Estimated by a model fitted to DFT

ML-r2SCAN+rVV10 predicts that cubic ZrC (100) grown on trigonal SrMg2Sb2 (0001) (remark: this method failed a lab check: work of separation) has a work of separation of 0.99 J/m².
ML-r2SCAN+rVV10 gives cubic Rb2PtCl6 (110) grown on rhombohedral BaGeF6 (01-12) a work of separation of 0.29 J/m².
ML-r2SCAN+rVV10 predicts that L12 ScRh3 (100) grown on cubic ZnSe (100) (remark: this method failed a lab check: work of separation) has a work of separation of 2.65 J/m².
ML-r2SCAN+rVV10 gives TiAl(101) on MoN(0001) (δ-MoN structure) (remark: this method has passed no lab check, and failed one on pairs that react) a work of separation of 5.2 J/m².
ML-r2SCAN+rVV10 gives Pnma PtGe(001) on Im-3m Na(100) a work of separation of 1.49 J/m².
ML-r2SCAN+rVV10 predicts that P21/m Ta2Se3(10-1) on P-3m1 Ba3MgNb2O9(11-20) (remark: this method failed a lab check: work of separation) has a work of separation of 1.01 J/m².
ML-r2SCAN+rVV10 predicts that H-phase Ti2AlN (10-10) grown on Mn5Si3-type Ti5Si3 (10-11) has a work of separation of 2.52 J/m².
ML-r2SCAN+rVV10 predicts that MgCu2-type YNi2 (110) grown on cubic Laves phase MgCu2 (100) has a work of separation of 2.92 J/m².